Estimated by a model fitted to DFT

surrogate r2SCAN+rVV10 predicts that LaSb(100) [Fm3̄m] with a ScRh₃(111) [Pm3̄m] overlayer has a W_sep of 2.37 J m-2.
surrogate r2SCAN+rVV10 gives R-3 MgPdF6(01-12) on P63mc GaN(10-10) a W_sep of 1.22 J m-2.
surrogate r2SCAN+rVV10 gives SiO₂(101) [I4̄2d] with an AlTaO₄(010) [Pbcn] overlayer a W_sep of 2.57 J m-2.
surrogate r2SCAN+rVV10 gives Li(100) [Im3̄m] with a Ta₃Al₂C(100) [P4₁32] overlayer a W_sep of 2.48 J m-2.
surrogate r2SCAN+rVV10 predicts that CdSnAs₂(100) [I4̄2d] with a GeTe(100) [Fm3̄m] overlayer has a W_sep of 0.51 J m-2.
surrogate r2SCAN+rVV10 gives Ba₃SnO(110) [Pm3̄m] with a ScSi(010) [Cmcm] overlayer a W_sep of 0.68 J m-2.
surrogate r2SCAN+rVV10 gives Ni(100) [Fm3̄m] with a TaO₂(100) [P4₂/mnm] overlayer a W_sep of 2.21 J m-2.
surrogate r2SCAN+rVV10 gives Cu₂SiS₃(010) [Cc] with an Au(100) [Fm3̄m] overlayer (remark: this method failed a lab check: work of separation) a W_sep of 1.14 J m-2.
surrogate r2SCAN+rVV10 predicts that Fm-3m TaC(100) on Immm CsS(011) (remark: this method failed a lab check: work of separation) has a W_sep of 0.43 J m-2.
surrogate r2SCAN+rVV10 predicts that CaMg₂Bi₂(101̄1) [P3̄m1] with a Ca₃VN₃(010) [Cmcm] overlayer has a W_sep of 0.92 J m-2.
surrogate r2SCAN+rVV10 predicts that Os(0001) on YVO4(100) (zircon structure) (remark: this method failed a lab check: a work of adhesion's change between two substrates) has a W_sep of 1.11 J m-2.
surrogate r2SCAN+rVV10 predicts that Ca₃SiO(110) [Pnma] with a Ba₂NF(011̄2) [R3̄m] overlayer has a W_sep of 1.13 J m-2.
surrogate r2SCAN+rVV10 gives AgCd₂GaS₄(010) [Pmn2₁] with a WSi₂(101) [I4/mmm] overlayer (remark: this method failed a lab check: work of separation) a W_sep of 1.26 J m-2.
surrogate r2SCAN+rVV10 gives ZnAl₂O₄(100) [Fd3̄m] with a BaTiO₃(100) [P4mm] overlayer a W_sep of 2.37 J m-2.
surrogate r2SCAN+rVV10 gives TiAlN₂(110) [P4/mmm] [rock salt (100)] with a HoAs(100) [Fm3̄m] overlayer a W_sep of 1.46 J m-2.
surrogate r2SCAN+rVV10 gives Li(111) [Im3̄m] with a LiGa(100) [Fd3̄m] overlayer a W_sep of 1.45 J m-2.
surrogate r2SCAN+rVV10 gives HfH₂(112) [I4/mmm] with a Ta₃Al₂C(100) [P4₁32] overlayer a W_sep of 3.49 J m-2.
surrogate r2SCAN+rVV10 predicts that Ag₂BaSnSe₄(010) [I222] with a GaAs(111)A [F4̄3m] overlayer has a W_sep of 1.05 J m-2.
surrogate r2SCAN+rVV10 predicts that P3121 IrGe4(10-10) on Pnnm RuSb2(010) (remark: this method failed a lab check: work of separation) has a W_sep of 1.68 J m-2.
surrogate r2SCAN+rVV10 gives Fm-3m Ag(111) on P63/mmc Sr(10-11) a W_sep of 1.56 J m-2.
surrogate r2SCAN+rVV10 gives ZrTe₂(0001) [P3̄m1] with a BaMoO₃(100) [Pm3̄m] overlayer a W_sep of 0.97 J m-2.
surrogate r2SCAN+rVV10 predicts that TiSi₂(111) (C54 type) with a Bi(0001) overlayer (remark: this method has passed no lab check, and failed one on pairs that react) has a W_sep of 0.62 J m-2.
surrogate r2SCAN+rVV10 gives ScGe(001) [Cmcm] with a ZrTe(112̄0) [P6̄m2] overlayer a W_sep of 1.45 J m-2.
surrogate r2SCAN+rVV10 predicts that MgSiN₂(100) [Pna2₁] with a LaSb(100) [Fm3̄m] overlayer (remark: this method failed a lab check: work of separation) has a W_sep of 1.1 J m-2.